Estimated by a model fitted to DFT

ML-predicted r²SCAN+rVV10 run on Sn(100) on Ta2B(101) (CuAl2 structure) (remark: this method has passed no lab check, and failed one on pairs that react) finished: work of separation (WoS) = 2.96 J/m^2
ML-predicted r²SCAN+rVV10 run on film of Be(10-10) on Nb3Pt(110) finished: work of interfacial separation = 4.78 J/m^2
ML-predicted r²SCAN+rVV10 run on film of PmPo(100) on TaN(11-20) (P-62m) finished: work of interfacial separation = 1.79 J/m^2
ML-predicted r²SCAN+rVV10 run on film of CdP2(110) on monoclinic HfZrO4(102) [ferroelectric hafnia (210)] finished: work of interfacial separation = 1.14 J/m^2
ML-predicted r²SCAN+rVV10 run on film of TiIr3(110) on Sr2Ta2O7(010) (remark: this method failed a lab check: work of separation) finished: work of interfacial separation = 1.62 J/m^2
ML-predicted r²SCAN+rVV10 run on P63/mmc La(0001) on Fm-3m BaF2(111) (remark: this method failed a lab check: work of separation) finished: work of interfacial separation = 0.64 J/m^2
ML-predicted r²SCAN+rVV10 run on I4/mmm Pt2Si(100) on P213 RuSi(110) (remark: this method failed a lab check: work of separation) finished: work of interfacial separation = 3.22 J/m^2
ML-predicted r²SCAN+rVV10 run on film of CoSn(10-10) on SnSb2Te4(0001) (remark: this method failed a lab check: work of separation) finished: work of interfacial separation = 1 J/m^2
ML-predicted r²SCAN+rVV10 run on film of Ni3B(011) on Ba3SnO(100) finished: work of interfacial separation = 2.32 J/m^2
ML-predicted r²SCAN+rVV10 run on film of Sr2TiO4(001) on LaCuOSe(102) finished: work of interfacial separation = 1.03 J/m^2
ML-predicted r²SCAN+rVV10 run on film of GdSb(100) on trigonal SiO2(10-11) (remark: this method failed a lab check: work of separation) finished: work of interfacial separation = 2.09 J/m^2
ML-predicted r²SCAN+rVV10 run on film of Fe2B(101) on MoP2(010) finished: work of interfacial separation = 3.1 J/m^2
ML-predicted r²SCAN+rVV10 run on film of PtSi(011) on YB2(11-20) finished: work of interfacial separation = 2.98 J/m^2
ML-predicted r²SCAN+rVV10 run on film of SnSe(010) (Cmcm) on CaCl2(100) finished: work of interfacial separation = 0.19 J/m^2
ML-predicted r²SCAN+rVV10 run on film of K(110) on Co2Si(100) finished: work of interfacial separation = 1.28 J/m^2
ML-predicted r²SCAN+rVV10 run on film of IrGe(101) on PdHg(111) finished: work of interfacial separation = 2.4 J/m^2
ML-predicted r²SCAN+rVV10 run on Pnma FeB(110) on R-3m Ti8C5(01-12) finished: work of interfacial separation = 3.48 J/m^2
ML-predicted r²SCAN+rVV10 run on film of AuSn(10-10) on Ag2ZnSnS4(001) (remark: this method failed a lab check: work of separation) finished: work of interfacial separation = 0.87 J/m^2
ML-predicted r²SCAN+rVV10 run on I-42d ZnGeAs2(110) on Fddd RuGa2(001) finished: work of interfacial separation = 1.69 J/m^2
ML-predicted r²SCAN+rVV10 run on film of cubic BN(110) on LaTaO4(001) finished: work of interfacial separation = 0.73 J/m^2
ML-predicted r²SCAN+rVV10 run on film of tetragonal BaTiO3(100) on Ba2SnO4(001) finished: work of interfacial separation = 2.77 J/m^2
ML-predicted r²SCAN+rVV10 run on film of Tl(10-10) on Dy(10-10) finished: work of interfacial separation = 2.17 J/m^2
ML-predicted r²SCAN+rVV10 run on I4/mmm Sr2TiO4(001) on F-43m AlP(100) finished: work of interfacial separation = 1.75 J/m^2
ML-predicted r²SCAN+rVV10 run on film of TaN(10-10) (P-6m2) on Ti2C(110) finished: work of interfacial separation = 3.14 J/m^2